Estimated by a model fitted to DFT

Compound, Symmetry, Case, Functional, Remark, Result
3C-SiC, -, nearest-neighbor pair of substitutional Zr on the C sublattice and K at a C site, estimated HSE06, shallow levels aren't counted, position of the +3/+2 level above the VBM 0.51 eV
monoclinic HfO2, P21/c, nearest-neighbour pair of one S atom in place of a host O atom and Re occupying one Hf site, ML-HSE06, shallow levels aren't counted, +3/+2 thermodynamic level below the CBM 3.69 eV
α-Al2O3, R-3c, B on Al's site next to Ti on Al's site, ML-estimated HSE06, -, complex binding energy for total charge +1 0.43 eV
α-GaN, -, "complex of yttrium in place of one gallium atom and an extra, interstitial chromium atom", estimated HSE06, shallow levels aren't counted, location of ε(+3/+2) above the valence band edge 0.58 eV